ML-r2SCAN+rVV10 predicts that the (10-10) facet of K<sub>6</sub>MgTe<sub>4</sub> [P6<sub>3</sub>mc, #186] (from the bulk band edges) has an ionization energy of 3.32 eV.
ML-DFT (r2SCAN) gives La<sub>3</sub>AuIn<sub>2</sub> [P-3m1, #164] an E<sub>form</sub> of -0.68 eV atom⁻¹.
ML-r2SCAN+rVV10 predicts that amorphous Ta48Ti37Nb15 oxide (remark: a learned potential made the glass) has an energy of formation ΔE<sub>f</sub> of -3.09 eV atom⁻¹.
ML-r2SCAN+rVV10 predicts that the (10-12) facet of SrTl<sub>2</sub> [P6<sub>3</sub>/mmc, #194] has a workfunction of 3.18 eV.
ML-DFT (r2SCAN) predicts that NbMo<sub>6</sub>S<sub>8</sub> [R-3, #148] has an estimated bandgap of 0.00 eV.
ML-r2SCAN+rVV10 gives Sr<sub>3</sub>SnS<sub>4</sub> [I4/mmm, #139] a B<sub>0</sub> of 55 GPa.
ML-DFT (r2SCAN) predicts that Tl2MoO6 [P2/c] has an ε<sub>∞</sub> (r2SCAN) of 6.84.
ML-hybrid DFT (HSE06) predicts that Zn on Ag's site in Ag2ZnSiSe4 [Pmn21] (remark: further charges may be stable) has a trap level E<sub>t</sub> − E<sub>v</sub> (+/0) of 1.66 eV.
ML-DFT (r2SCAN) gives the (0001) facet of MgPbTeO<sub>6</sub> [P312, #149] a surface energy of 0.85 J m⁻².
ML-DFT (r2SCAN) gives RbAlSiO<sub>4</sub> [Pna2<sub>1</sub>, #33] (remark: without LO-TO splitting) a highest-frequency Γ mode without LO–TO splitting of 1122 cm⁻¹.
an ML model of a learned potential predicts that TaSiAlYON glass (13.5 at.% Ta, 11.7 at.% Si, 7.6 at.% Al, 1.7 at.% Y, 54.4 at.% O and 11.1 at.% N) has a mass density (ρ) of 4.90 g/cc.
ML-DFT (r2SCAN) predicts that the (103) facet of La<sub>2</sub>MgZn<sub>3</sub> [P4/mmm, #123] has a surface energy of 0.91 J m⁻².
ML-r2SCAN+rVV10 predicts that CdIn<sub>2</sub>SnP<sub>4</sub> [I-42m, #121] has an E<sub>form</sub> of -0.25 eV atom⁻¹.
ML-r2SCAN+rVV10 gives R-3c Al2O3(0001) on F-43m AlSb(110) (remark: this method failed a lab check) a work of separation per unit area of 0.89 J m⁻².
ML-r2SCAN with HSE06's shift gives Ta-Nb-O glass (cation ratio Ta:Nb = 75:25) (remark: a learned potential made the glass; this method failed a lab check) an estimated Tauc optical gap of 4.41 eV.
ML-r2SCAN and HSE06 predicts that Mn<sub>2</sub>AlBF<sub>10</sub> [Cmme, #67] has an ion-clamped dielectric constant of 1.97.